Estimated by a model fitted to DFT

ML-r2SCAN+rVV10 gives Immm Nb3B4(001) on Pm-3m BaNbO3(110) a work of separation of 2.46 J/m². ML-r2SCAN+rVV10 gives the Al(110) (Fm3̄m)/CaGe₂O₅(100) (P1̄) interface (remark: this method failed a lab check: work of separation) a work of separation of 1.86 J/m². ML-r2SCAN+rVV10 gives the LuS(100) (Fm3̄m)/MgCN₂(011̄2) (R3̄m) interface (remark: this method failed a lab check: work of separation) a work of separation of 0.71 J/m². ML-r2SCAN+rVV10 predicts that the Cu₂SnTe₃(010) (Imm2)/GaS(0001) (P6₃/mmc) interface (remark: this method failed a lab check: work of separation) has a work of separation of 0.19 J/m². ML-r2SCAN+rVV10 predicts that the Co₂MnSn(111) (Fm3̄m)/LaCd(111) (Pm3̄m) interface has a work of separation of 3.2 J/m². ML-r2SCAN+rVV10 predicts that P63/mmc Ta3AlC2(0001) on P4/mbm V3B2(110) has a work of separation of 5.98 J/m². ML-r2SCAN+rVV10 gives the MgPd(111) (Pm3̄m)/Ag(111) (Fm3̄m) interface a work of separation of 2.32 J/m². ML-r2SCAN+rVV10 gives the In(101) (I4/mmm)/InP(100) (F4̄3m) interface (remark: this method failed a lab check: work of separation) a work of separation of 1.2 J/m². ML-r2SCAN+rVV10 predicts that I4/mmm TiGa3(101) on Pbcn Mo2C(010) has a work of separation of 4.22 J/m². ML-r2SCAN+rVV10 gives I4/mcm Nb5Ge3(110) on Cc Cu2GeS3(010) (remark: this method failed a lab check: work of separation) a work of separation of 2.85 J/m². ML-r2SCAN+rVV10 predicts that the NbC(100) (Fm3̄m)/Zr₂Ni(101) (I4/mcm) interface has a work of separation of 3.29 J/m². ML-r2SCAN+rVV10 gives the Al(111)–rutile-structured OsO₂(110) interface (remark: this method has passed no lab check, and failed one on pairs that react) a work of separation of 2.81 J/m².